Crystal  Space group  System  Theory  Remark  Result
cubic Mo1 Nb1 W2  Fm-3m  -  ML-DFT (r2SCAN)  -  shear modulus G 120 GPa
P-3m1 Co2AlSi2(11-20) on P212121 Ag2GeO3(001)  -  -  ML-r2SCAN+rVV10 with HSE06 band edges  this method failed a lab check  E$_c$ − E$_F$ at the interface 0.03 eV
monoclinic Ga11 Mg17 Si1  Cm  -  ML-DFT (r2SCAN)  -  shear modulus G 24.3 GPa
rhombohedral Ba16 Cu1 Ge15 Si16  R3  -  ML-DFT-PBEsol  -  ΔH$_f$ -0.49 eV per atom
Cu(111)–Hf-terminated orthorhombic perovskite-type SrHfO$_3$(101) interface  -  -  ML-r2SCAN+rVV10  this method failed a lab check  W$_{sep}$ 1.23 J/m2
tetragonal Mn1 Si8  I4/mmm  (110) surface plane  ML-DFT (r2SCAN)  -  γ$_{surf}$ 1.12 J/m2
non-crystalline Si$_{0.36}$Al$_{0.34}$Sr$_{0.3}$O$_{1.53}$  -  -  ML-r2SCAN with HSE06's shift  a learned potential made the glass; this method failed a lab check  estimated optical band gap E$_g$ from the Tauc plot 5.97 eV
orthorhombic Co1 Pd12 Pt17 Sn6  Pbam  (120) surface plane  an ML model of the study of adsorption in HSE06+D4 (starting from r2SCAN's structures)  -  HSE06-D4 adsorption energy of CO -2.15 eV
orthorhombic Cd1 Cl3 F1 K2  Immm  -  ML-r2SCAN+rVV10  -  effective mass (holes) 1.81 m_e
amorphous Si58Ta42 oxynitride with 32% N  -  -  ML-hybrid DFT (HSE06)  a learned potential made the glass  estimated E$_g$ including tail states 3.31 eV
monolayer Bi$_2$Te$_3$ on a NbSe$_2$ electrode  -  -  ML-r2SCAN+rVV10 with HSE06 band edges  this method failed a lab check  E$_c$ − E$_F$ at the interface 0.37 eV
Ag(111)–Sr-terminated orthorhombic perovskite-type SrSnO$_3$(010) interface  -  -  ML-r2SCAN+rVV10 with HSE06 band edges  -  E$_c$ − E$_F$ at the interface 1.04 eV
non-crystalline As$_{28}$In$_5$Te$_{67}$  -  -  ML-r2SCAN with HSE06's shift  a learned potential made the glass; this method failed a lab check  estimated optical band gap E$_g$ from the Tauc plot 0.67 eV
AgPdF6  P-1  -  ML-r2SCAN+U+rVV10  -  average electron effective mass 10.0 m_e
trigonal C1 I2 In2  P-3m1  (0001) surface plane  ML-r2SCAN+rVV10  -  IP 5.32 eV
monoclinic Mo1 O5 Y2  P2/m  yttrium interstitial, in the growth regime where the defect forms most readily  ML-r2SCAN with HSE06 band edges  further charges may be stable  ΔH$_f$ (E$_F$ = E$_{VBM}$ + E$_g$/2) 3.77 eV